Surrogate-model predictions

Formula  Functional  Work of separation [J/m²]
orthorhombic Cu2SnTe3(010) on top of cubic CoSi(110)  ML-estimated r²SCAN+rVV10  1.5